According to ML-r²SCAN+rVV10, ZnAl₂O₄(110) [Fd3̄m]/InGaAs₂(112) [P4̄m2] [zincblende (110)] has a shortest distance across the interface of 1.94 Å.

At the ML-r²SCAN+rVV10 level, CoSi(110) [P2₁3]/InVO₄(010) [Cmcm], lattice match 2 shows a shortest distance across the interface of 1.67 Å.

According to ML-r²SCAN+rVV10, FePt(100) [P4/mmm]/YOF(0001) [R3̄m] has a shortest distance across the interface of 2.19 Å.

At the ML-r²SCAN+rVV10 level, NiSb(101̄0) [P6₃/mmc]/ZrB₂(0001) [P6/mmm], lattice match 4 shows a shortest distance across the interface of 2.67 Å.

According to ML-r²SCAN+rVV10, Pt(100) [Fm3̄m]/PtS(101) [P4₂/mmc] has a shortest distance across the interface of 2.28 Å.

At the ML-r²SCAN+rVV10 level, Fm-3m NaBr(110) on I4/mmm Ba4Sb2O(001) shows a shortest distance across the interface of 3.10 Å.

At the ML-r²SCAN+rVV10 level, Ca₅P₃O₁₂F(112̄0) [P6₃/m]/HfO₂(111) [Fm3̄m] shows a shortest distance across the interface of 2.09 Å.

According to ML-r²SCAN+rVV10, Pm-3n W(110) on Im-3m Li(110) has a shortest distance across the interface of 2.65 Å.

According to ML-r²SCAN+rVV10, HoRh(100) [Pm3̄m]/RuO₂(100) [P4₂/mnm] has a shortest distance across the interface of 2.08 Å.

At the ML-r²SCAN+rVV10 level, BeO(101̄0) [P6₃mc]/BP(100) [F4̄3m] shows a shortest distance across the interface of 1.52 Å.

At the ML-r²SCAN+rVV10 level, TaTe₄(100) [P4/mcc]/W(111) [Im3̄m] shows a shortest distance across the interface of 2.64 Å.

According to ML-r²SCAN+rVV10, Lu₂Ti₂O₇(110) [Fd3̄m]/AgGaS₂(110) [I4̄2d] has a shortest distance across the interface of 1.85 Å.